Crystal	Method	Remark	Result
Te0.61Se0.21As0.13Si0.05 glass	ML-hybrid DFT (HSE06)	a learned potential made the glass	predicted band gap E_g excluding band-tail states 1.41 eV
S0.52Ge0.24Ga0.19Se0.05 glass	ML-hybrid DFT (HSE06)	a learned potential made the glass	predicted band gap E_g excluding band-tail states 2.61 eV
amorphous Si72Y14La14 oxide	ML-DFT (r2SCAN)	a learned potential made the glass	predicted E_g including tail states 4.58 eV
amorphous Al38Ta35Si27 oxynitride with 27% N	ML-hybrid DFT (HSE06)	a learned potential made the glass	predicted E_g including tail states 3.64 eV